Estimates from a network trained on simulations (not calculations).

ML-r²SCAN+rVV10 run on Ac2Be5Te4As2S3 (R-3), (11-20) slab, from the bulk band edges finished: ionization energy = 4.82 eV
ML-r²SCAN+rVV10 run on gallium-germanium-selenium glass (24 at.% Ga, 7 at.% Ge and 69 at.% Se) (remark: a learned potential made the glass) finished: density = 4.50 g/cm³